These calculated values have been blurred a little, so none is exact.

At the approximate hybrid DFT (HSE06) level, the (0/-) charge transition level below the CBM for a magnesium–titanium defect pair (Mg_Si–Ti_Si) in 4H-CSi is about 3.00 eV.
Evaluating the interface segregation energy E_seg with respect to bulk Si for an interfacial Be_Ge or Be_Si defect in the Si0.5Ge0.5/Si(001) heterostructure (1.69×10¹⁴ cm⁻²) (remark: the alloy is an ordered stand-in) with approximate DFT (r2SCAN) gives about -0.58 eV.
System: the Sr2ZnN2(001) (I4/mmm)/BaO2(001) (I4/mmm) heterointerface; functional: approximate r2SCAN+rVV10 with HSE06 band edges; VBM of Sr2ZnN2 relative to BaO2: about 2.14 eV.
System: the Ru (11-24) GB with B interstitials at sites 1 and 2; functional: approximate DFT (r2SCAN); GB segregation energy E_seg per defect: -2.65 eV.
Our approximate DFT (r2SCAN) estimate of the (0/-) charge transition level above the VBM for C on Si's site next to Sc on Si's site in 4H-SiC (P63mc) is 1.2 eV.
For the association energy (positive if bound) for neutral pair from neutral constituents for a vacancy–vacancy defect pair (V_Al–V_O) in rhombohedral AlLaO3 (R-3c), the approximate hybrid DFT (HSE06) value is about 6.64 eV.
The association energy (positive if bound) for neutral pair from neutral constituents for a calcium–vacancy defect pair (Ca_La–V_O) in rhombohedral perovskite AlLaO3, according to approximate hybrid DFT (HSE06), is about 3.77 eV.
The approximate DFT (r2SCAN) functional places the ΔG_seg (bulk → GB) for I in W at 700 K at about -2.40 eV.
The entry for silicon on the aluminum site in theta-Al2O3 (C2/m) records the approximate hybrid DFT (HSE06) metastable (+/0) charge transition level below the CBM as about 0.3 eV.
The table lists the approximate hybrid DFT (HSE06) (+/0) charge transition level below the CBM for a copper–gallium defect pair (Cu_Zn–Ga_Zn) in wurtzite OZn as about 0.28 eV.
For Pt in the Cu matrix (T = 500 K), the minimum segregation energy expected from approximate DFT (r2SCAN) is -0.45 eV.
With exchange and correlation described by approximate r2SCAN+rVV10 with HSE06 band edges, the p-type Schottky barrier height for Li3NbO4(110) (I-43m) covered by RuO2(101) (P42/mnm) (remark: this method failed a lab check: a barrier's change between two metals on one substrate) is 2.81 eV.
Question: For a magnesium–oxygen defect pair (Mg_B–O_N) in c-BN (remark: at or just beyond a band edge in HSE06), what is the (0/2-) charge transition level above the VBM in approximate hybrid DFT (HSE06)? Answer: about 5.8 eV.
